Ru(0001) on WB(112) (α-MoB structure) was studied in ML-r2SCAN+rVV10 (remark: this method failed a lab check), where its interface separation energy equals 5.0 J/m².
the AgMg (110)/fluorite-type PbF2 (110) interface was studied in ML-r2SCAN+rVV10 (remark: this method failed a lab check), where its interface separation energy equals 0.9 J/m².
Within ML-r2SCAN+rVV10, Pt(001) on SrMoO4(112) (scheelite structure) (remark: this method failed a lab check) is found to have an interface separation energy of 0.8 J/m².
the Cu (111)/B-terminated aluminium diboride-type HfB2 (0001) interface was studied in ML-r2SCAN+rVV10 (remark: this method failed a lab check), where its interface separation energy equals 4.1 J/m².
the Pd (001)/fluorite-type ThO2 (111) interface was studied in ML-r2SCAN+rVV10 (remark: this method failed a lab check), where its interface separation energy equals 1.4 J/m².
Within ML-r2SCAN+rVV10, the Co (0001)/ζ-Fe2N-type Mo2C (110) interface (remark: this method failed a lab check) is found to have an interface separation energy of 4.1 J/m².
the Ru (0001)/BN (0001) (layered boron nitride type) interface was studied in ML-r2SCAN+rVV10 (remark: this method failed a lab check), where its interface separation energy equals 0.7 J/m².
Within ML-r2SCAN+rVV10, the Nb (110)/B-terminated aluminium diboride-type ZrB2 (0001) interface (remark: this method failed a lab check) is found to have an interface separation energy of 6.5 J/m².
Within ML-r2SCAN+rVV10, the Pd (001)/CrB-type YSi (010) interface (remark: this method failed a lab check) is found to have an interface separation energy of 3.9 J/m².
the TiN (001)/ilmenite-type MgTiO3 (0001) interface was studied in ML-r2SCAN+rVV10 (remark: this method failed a lab check), where its interface separation energy equals 0.9 J/m².
the Sn (100)/GeO2 (101) (rutile type) interface was studied in ML-r2SCAN+rVV10 (remark: this method failed a lab check), where its interface separation energy equals 1.0 J/m².
Within ML-r2SCAN+rVV10, the Ga (010)/Co2Si-type Ni2Si (101) interface (remark: this method failed a lab check) is found to have an interface separation energy of 2.7 J/m².
the Sb (0001)/SnO2-terminated cubic perovskite-type BaSnO3 (001) interface was studied in ML-r2SCAN+rVV10 (remark: this method failed a lab check), where its interface separation energy equals 0.6 J/m².
Within ML-r2SCAN+rVV10, the Ni (111)/B-terminated aluminium diboride-type AlB2 (0001) interface (remark: this method failed a lab check) is found to have an interface separation energy of 4.3 J/m².
Within ML-r2SCAN+rVV10, the Ti (0001)/Si-terminated A15-type Mo3Si (110) interface (remark: this method failed a lab check) is found to have an interface separation energy of 4.6 J/m².
the Co (0001)/orthorhombic perovskite-type NaTaO3 (001) interface was studied in ML-r2SCAN+rVV10 (remark: this method failed a lab check), where its interface separation energy equals 1.2 J/m².
Al3Sc(111) on VB(111) (CrB structure) was studied in ML-r2SCAN+rVV10 (remark: this method failed a lab check), where its interface separation energy equals 3.4 J/m².
Within ML-r2SCAN+rVV10, the Bi (0001)/scheelite-type CaWO4 (001) interface (remark: this method failed a lab check) is found to have an interface separation energy of 0.3 J/m².
the CuAu (101)/orthorhombic perovskite-type CaTiO3 (001) interface was studied in ML-r2SCAN+rVV10 (remark: this method failed a lab check), where its interface separation energy equals 0.9 J/m².
Within ML-r2SCAN+rVV10, Ru(0001) on Cu2O(111) (cuprite structure) (remark: this method failed a lab check) is found to have an interface separation energy of 2.7 J/m².
the CuPd (110)/Al-terminated 312 MAX-type Ti3AlC2 (0001) interface was studied in ML-r2SCAN+rVV10 (remark: this method failed a lab check), where its interface separation energy equals 3.9 J/m².
Within ML-r2SCAN+rVV10, the TiN (001)/rock salt-type NbN (110) interface (remark: this method failed a lab check) is found to have an interface separation energy of 2.5 J/m².
the Pd (001)/B-terminated aluminium diboride-type AlB2 (10−14) interface was studied in ML-r2SCAN+rVV10 (remark: this method failed a lab check), where its interface separation energy equals 4.1 J/m².
Within ML-r2SCAN+rVV10, the Ca (111)/SiO2 (111) (α-cristobalite type) interface (remark: this method failed a lab check) is found to have an interface separation energy of 1.7 J/m².